Estimates, from a fitted model

For each compound: ML-estimated atomic volume [Å³]; ML-estimated hardness [GPa]
cubic Cu3 Er3 O1 [Fd-3m]: 17.5 5.2
Eu$_{0.035}$Zr$_{0.035}$Al$_{0.93}$N$_{0.98}$P$_{0.02}$: 11.0 17.6
CuH6C6S2N2Cl2: 12.8 1.98
Cu1 Hg1 I1 Se1: 28 0.90
K2H9C5.4F0.6S4NO2: 13.4 1.14
C19 Ru5 S19: 22 2.71
trigonal Al2 Fe2 Na2 O7 [P-31c]: 12.9 5.7
Ba2 Nb1 O6 Rh1: 13.3 11.1
tetragonal Al1 P2 Rh2 [I4/mmm]: 14.1 8.5
Br2 Na11 O6 Y1: 17.4 1.97
orthorhombic MnNi$_{0.06}$Co$_{0.94}$Ge [Pnma]: 13.1 5.4
Gd3Pt5 [Cmcm]: 19.4 4.71
K2MnH8C2O10: 10.5 1.22
Mn2 Y1 Zn1: 18.2 4.24
MnAgH$_6$C$_5$N$_3$O: 11.4 2.21
Bi6 Rh7 Yb4: 20 2.86
B3 Cu3 F24 K5 Sn1: 13.9 2.46
CsLaCdSe3: 33 1.41
KBSe3: 25 1.38
B4 Ba3 Eu2 O12: 13.6 7.4
RbTb2K3Te5: 39 1.07
cubic N1 Pt2 Ti3 [P4$_1$32]: 13.5 10.5
H4 Mo1 O5: 10.6 1.45
B5 F21 La2: 13.0 3.19